Values estimated by a neural network for possibly hypothetical materials (not simulated directly):

ML-r²SCAN+rVV10 predicts that bilayer TlSiTe3 (remark: this method failed a lab check) has a W_sep of 0.307 J/m2.
ML-r²SCAN+rVV10 predicts that BL CuCTeO₃F₃ (remark: this method failed a lab check) has a W_sep of 0.274 J/m2.
ML-r²SCAN+rVV10 gives BL RhNiTe₄ (remark: this method failed a lab check) a W_sep of 0.743 J/m2.
ML-r²SCAN+rVV10 predicts that BL Au₂Se₃O₁₀ (remark: this method failed a lab check) has a W_sep of 0.396 J/m2.
ML-r²SCAN+rVV10 gives BL LiOH (remark: this method failed a lab check) a W_sep of 0.307 J/m2.
ML-r²SCAN+rVV10 gives BL Ca₂CuO₂Cl₂ (remark: this method failed a lab check) a W_sep of 0.308 J/m2.
ML-r²SCAN+rVV10 predicts that BL TiV₂Te₃ (remark: this method failed a lab check) has a W_sep of 0.359 J/m2.
ML-r²SCAN+rVV10 predicts that BL TaMnTe₃ (remark: this method failed a lab check) has a W_sep of 0.327 J/m2.